Approximate values from a learned model for real and hypothetical materials (not simulated directly).

We ran ML-r2SCAN on Y2PdIr4Ge3 (space group P-4m2) and found that its free-carrier plasma frequency is 3.10 eV.
We ran ML-r2SCAN on a V3In/SiO2 stack (remark: a learned potential made the glass; this method failed a lab check) and found that its gate electrode EWF is 4.11 eV.
When Mg8Cr7TeO32 (space group P1, no. 1) is calculated with ML-r2SCAN, the shear modulus μ is 38.7 GPa.
We ran ML-r²SCAN, from the Fermi surface on La4Ir2Ge (space group I-42d, no. 122) and found that its mean plasma frequency is 1.53 eV.
When a-Ti-Hf-Sr-O (cation ratio Ti:Hf:Sr = 56:37:7) is calculated with ML-r2SCAN (remark: a learned potential made the glass), the static k value is 23.5.
When a Co atom occupying an In lattice site in BiInTeS2 (space group P21/m, no. 11) (in the growth that favours it most) is calculated with ML-r²SCAN+rVV10 with HSE06 band edges (remark: further charges may be stable), the defect formation energy E^f for a mid-gap Fermi level is 0.93 eV.
We ran ML-HSE06 on a learned potential's paths on O vacancy migration in CsFeMoO5 (space group P3121, no. 152) (ion charge: -2, path: the easiest) and found that its migration barrier is 0.67 eV.
When amorphous germanium-antimony-tellurium (26 at.% Ge, 16 at.% Sb and 58 at.% Te) is calculated with ML-HSE06 (remark: a learned potential made the glass), the predicted Eg excluding tail states is 1.21 eV.